ML-DFT-HSE06 gives V on La's site in LaNbO4 (I41/a) (remark: further charges may be stable) a (0/-1) thermodynamic transition level above the valence band edge of 3.78 eV.
ML-r2SCAN+rVV10 with HSE06 band edges predicts that As vacancy in Ga2AsP (R3m) (remark: further charges may be stable) has a (0/-1) thermodynamic transition level above the valence band edge of 0.72 eV.
ML-r2SCAN with HSE06 band edges gives Mg on Al's site in Al4B6O15 (R3) (remark: further charges may be stable) a (0/-1) thermodynamic transition level above the valence band edge of 1.91 eV.
ML-r2SCAN with HSE06 band edges gives the Al_Ti defect in tetragonal Zn2TiO4 (remark: further charges may be stable) a (0/-1) thermodynamic transition level above the valence band edge of 0.82 eV.